Neural-network predictions for known or invented materials (not calculations):

Crystal  Symmetry  System  Theory  Remark  Result
NSi3Zr4  R-3m  neutral nitrogen monovacancy, μ_N at the N-rich limit  ML-r²SCAN  -  formation energy 3.45 eV
N18Na8Ta9  P-31m  -  ML-r²SCAN  -  formation energy -1.04 eV/atom
GaSb0.375As0.625/In0.5Al0.5As0.6875Sb0.3125, (001) orientation, at the in-plane lattice constant of GaAs  -  -  ML-HSE06 + spin-orbit coupling  this method failed a lab check  electron barrier from the first layer into the second -0.04 eV
CrO3  Cmcm  -  ML-r²SCAN  -  static dielectric constant 8.4
body-centered cubic Ta(110)/orthorhombic BaCu2S2(001) Schottky contact, coincidence cell 2  -  -  ML-r2SCAN+rVV10 with HSE06 band edges  this method failed a lab check  electron barrier 1.20 eV
Sr4O3Se  Pmmm  -  ML-r2SCAN+rVV10  -  hole mass 1.08 m_e
ZrMo2 on a Ge(110) substrate  -  -  ML-r2SCAN with HSE06 band edges  this method failed a lab check  electron barrier 0.50 eV
Ga2Hf6Ni  P-62m  neutral gallium monovacancy, μ_Ga at the Ga-rich limit  ML-r²SCAN  -  formation energy 3.34 eV
Al5Ga3  P4/mmm  (100)-oriented surface  ML-r²SCAN  -  surface energy 0.78 J/m2
alpha-As2Cu2O7  -  -  ML-HSE06  -  electronic permittivity 3.37
MgMnN2  R3m  (01-18)-oriented surface  ML-r²SCAN  -  ionization energy 4.02 eV
As3Ge2Mg2P  C2  germanium monovacancy, optimal growth conditions for forming the defect  ML-r2SCAN+rVV10 with HSE06 band edges  further charges may be stable  formation energy with Fermi level in mid gap 1.93 eV